Surrogate-model predictions

ZnS (F-43m), Ti migration by the vacancy mechanism, zinc-blende, on Zn's site, paired with a vacancy of Zn, charge -2; ML-r²SCAN; migration barrier 1.5 eV